Calculated results with some random noise added

1. NiSi2 in Fm-3m, Co_Ni + V_Ni complex, fluorite-type: approximate r2SCAN (remark: The final single points moved r2SCAN's barrier by +0.30 eV, so it depends on the k-points, or on which electronic state a run finds; In r2SCAN the search met a form with two or more host atoms on other elements' sites, 2.0 eV under the path's top; The r2SCAN search in 96 sites also met a path whose top is at only about 3.0 eV) kinetic barrier to long-range diffusion (in all three dimensions) 3.85 eV
2. HfO2, interstitial P atom in the -1 charge state, polar orthorhombic: approximate r2SCAN diffusion barrier (along [1 0 0]) 0.16 eV
3. InP in F-43m, migration of interstitial Ru, zinc-blende, charge +1, unpaired electrons: 3: approximate r2SCAN (remark: The search reached its limit of time before it had tried every likely hop, so a lower path is likelier than usual) hopping barrier for long-range diffusion (in all three dimensions) 0.71 eV
4. GaP in F-43m, Ca_int carrying total charge +2, zinc-blende: approximate r2SCAN migration barrier (in all three dimensions) 1.39 eV